Values estimated by a neural network for materials that may not exist

ML-r2SCAN run on tetragonal YReCoSi2 [P4/nmm] finished: lowest plasma frequency = 2.46 eV
ML-r2SCAN run on orthorhombic ordered Nb3Mo7.8W5.2 [Pmm2] finished: resistivity times mean free path = 10.2 ×10⁻¹⁶ Ω m²
ML-r2SCAN+rVV10 run on monoclinic Rh2PtTe6 [C2/m] finished: predicted band gap with spin-orbit coupling = 0.00 eV
ML-r2SCAN run on tetragonal SrSc2Pd9 [P4/mmm] finished: rms Fermi velocity = 4.05 ×10⁵ m/s
ML-r2SCAN+U shifted to the HSE06 gap run on triclinic Sr4BGa3O10 [P-1] finished: onset of direct absorption at 1 per μm = 5.14 eV
ML-r2SCAN+rVV10 run on monoclinic Pb2GeSe3 [Pm] finished: distance to the next valence band = 0.583 eV
ML-r2SCAN run on tetragonal Sc2MnAlC [P4/mmm] finished: interband ε2 (1.25 eV) = 19.2
ML-r2SCAN+U run on triclinic SrFeV(P2O7)2 [P1] finished: predicted least direct gap slope with log volume = 0.10 eV
ML-r2SCAN shifted to the HSE06 gap run on Mg3MnS4 [P-43m] finished: refractive index at long wavelengths = 2.00
ML-r2SCAN+rVV10 run on tetragonal Ba2Cr3NiAs4 [I4/mmm] finished: states at the Fermi level = 0.444 per eV per atom
ML-r2SCAN+rVV10 run on CdP2 (100) [Pna2_1] on a Zr3GeO8 (101) [I-42m] substrate finished: interface dipole = 0.64 eV
ML-r2SCAN+U run on orthorhombic LaO(OH) (lanthanum hydroxide oxide) [Pnma] finished: Debye temperature = 361 K
ML-r2SCAN run on tetragonal AuCuAl2S4 [I-42m] finished: largest longitudinal d = 3.3 pC/N
ML-r2SCAN run on Y7Sc6Ag5B14Ir8 [Pmmn] finished: cohesive energy with spin-orbit coupling = 5.93 eV/atom
ML-r2SCAN and r2SCAN+rVV10 run on SrCd2P2 [P-3m1] finished: refractive index = 3.10
ML-r2SCAN run on tetragonal V5NbSi4 [P4/m] finished: states at the Fermi level = 0.539 per eV per atom
ML-r2SCAN run on monoclinic Y6Ge2PSe3 [C2/m] finished: cohesive energy = 5.41 eV/atom
ML-r2SCAN run on orthorhombic Cs2Li2GeO4 [Ibam], at 300 K finished: heat capacity weighted anharmonic linewidth percent of frequency = 3.78
ML-r2SCAN+rVV10 run on RbErS2 (0001) [R-3m] on a Li2O (111) [Fm-3m] substrate, fit 2 finished: interface dipole = -0.48 eV
ML-r2SCAN+rVV10 shifted to the HSE06 gap run on Ge22H28TiN6O10S2 [P-1] finished: onset of direct absorption at 10 per μm = 3.40 eV
ML-r2SCAN+rVV10 run on monoclinic K7Ti2Sb5 [P2_1/m] finished: elastic constant (C13) = 11 GPa
ML-r2SCAN run on orthorhombic RuIrSn8 [C222] finished: reflectance (dip in reflectance) = 55.6 %
ML-r2SCAN run on orthorhombic Cu3NiIr2 [Cmmm] finished: largest spin moment within a sphere = 0.47 μB
ML-r2SCAN run on tetragonal YAsS4 [I4_1/acd] finished: elastic constant (C11) = 69 GPa
ML-r2SCAN run on orthorhombic CaY6AsS5 [Fmm2] finished: interband ε2 (5 eV) = 4.70
ML-r2SCAN run on La2Au6Ga3 [R-3c] finished: interband ε2 (5 eV) = 7.34
ML-r2SCAN run on hexagonal ordered Cu2Sn0.5Ge0.5 [P-6m2] finished: mean interband ε2 from 800 to 2500 nm = 44.6
ML-r2SCAN run on Al3InCo4S4 [R-3] finished: vibrational free energy (100 K) = 45.9 meV/atom
ML-r2SCAN run on trigonal Li7Pt2Bi3 [P-3m1] finished: absorption of a small sphere in water (400 to 700 nm) = 17.5 μm²/μm³
ML-r2SCAN shifted to the HSE06 gap run on trigonal ScAg2InO4 [P-3m1] finished: refractive index at 589 nm (across c) = 2.31
ML-r2SCAN run on rhombohedral Mn6NbSi2W6 [R-3m] finished: cohesive energy with spin-orbit coupling = 5.45 eV/atom
ML-r2SCAN+rVV10 run on hexagonal Ba3Ti3Bi3Se13 [P6/mmm] finished: transverse sound speed = 1.72 km/s